{"compound": "TaAl3 on GaAs (001)", "method": "ML-r²SCAN with HSE06 band edges", "remark": "this method failed a lab check", "barrier height ΦBn [eV]": 0.43}
{"compound": "monoclinic Y2SiO5 (10-1) on top of orthorhombic LaYO3 (001)", "method": "ML-r²SCAN+rVV10", "remark": "this method failed a lab check", "work of separation W_sep [J/m2]": 1.86}
{"compound": "In0.3125Al0.625Ga0.0625As0.625P0.375/InxAl1−xP (x = 0.75) heterojunction, coherently strained to (001)-oriented GaAs0.875Sb0.125", "method": "ML-HSE06 with spin–orbit coupling", "remark": "this method failed a lab check", "barrier height for electrons going from In0.3125Al0.625Ga0.0625As0.625P0.375 to In0.75Al0.25P [eV]": -0.08}
{"compound": "Zr2Cu on ZnSe (001)", "method": "ML-DFT (r2SCAN)", "specific interfacial energy [J/m2]": -0.52}